tetragonal MoSiO5(210) (#128), from the bulk band edges by ML-HSE06 -> ionization potential 9.47 eV
orthorhombic Sr3LiGeO4Cl3 (#53) by ML-HSE06 -> predicted energy band gap 6.04 eV
W(110) on PtSi(011) (MnP structure) by ML-r²SCAN+rVV10 (remark: this method failed a lab check) -> ideal work of separation (W_sep) 3.79 J m-2
tetragonal elemental manganese (#139), dilute Al impurity by ML-r2SCAN -> solution enthalpy referenced to the pure solute element -0.70 eV
In3Bi2SI3Cl4 (P21/c), (111) surface by ML-r2SCAN -> ionization potential 5.89 eV
junction between KSbO3 and Sr0.5Pb0.5HfO3, pseudomorphic on SrTiO3(001) by an ML model of a dielectric-dependent hybrid + SOC (remark: this method failed a lab check) -> valence-band edge of KSbO3 above that of Sr0.5Pb0.5HfO3 -1.38 eV
Fe(110)–SrO(110) interface by ML-r²SCAN+rVV10 (remark: this method failed a lab check) -> ideal work of separation (W_sep) 1.71 J m-2
TiAl(101)–CaZrO3(001) interface by ML-r²SCAN+rVV10 with HSE06 band edges -> electron injection barrier 1.02 eV
Ti(0001)–V-terminated V2AlC(0001) interface by ML-r²SCAN+rVV10 (remark: this method failed a lab check) -> ideal work of separation (W_sep) 4.88 J m-2
monoclinic CdMnMg4Te4S2 (#6) by ML-DD-RSH-CAM with spin-orbit coupling -> predicted energy band gap 3.14 eV
Nb(110)–Al2SiO5(001) interface by ML-r²SCAN+rVV10 (remark: this method failed a lab check) -> ideal work of separation (W_sep) 1.52 J m-2
BeGa2Si2O8 (I41/acd), (101) surface by ML-r2SCAN -> surface energy σ 1.51 J m-2